According to ML-r²SCAN+rVV10 shifted to the HSE06 gap, Hg2TlCs11Sb2P4 [P63mc] has an efficiency of an ideal solar cell 0.5 μm thick by direct absorption of 25 %.

According to ML-r²SCAN shifted to the HSE06 gap, Te3NpO8 [Cmcm] has an efficiency of an ideal solar cell 0.5 μm thick by direct absorption of 1 %.

According to ML-r²SCAN+rVV10 shifted to the HSE06 gap, Na2CsP [Pmmn] has an efficiency of an ideal solar cell 0.5 μm thick by direct absorption of 24 %.

At the ML-r²SCAN shifted to the HSE06 gap level, PaLaK5F14 [P21] shows an efficiency of an ideal solar cell 0.5 μm thick by direct absorption of 1 %.

According to ML-r²SCAN+rVV10 shifted to the HSE06 gap, YAsO3 [P21/c] has an efficiency of an ideal solar cell 0.5 μm thick by direct absorption of 0 %.

At the ML-r²SCAN shifted to the HSE06 gap level, Nd2OS2 [P3m1] shows an efficiency of an ideal solar cell 0.5 μm thick by direct absorption of 0 %.

According to ML-r²SCAN shifted to the HSE06 gap, KBTe3 [Pm] has an efficiency of an ideal solar cell 0.5 μm thick by direct absorption of 22 %.

According to ML-r²SCAN+rVV10 shifted to the HSE06 gap, SeS [P1] has an efficiency of an ideal solar cell 0.5 μm thick by direct absorption of 13 %.